Values estimated by a neural network for real and hypothetical materials.

ML-r²SCAN predicts that AgTaO2(SeO3) [Pbcm] has an energy offset of the second conduction band from the first of 0.03 eV.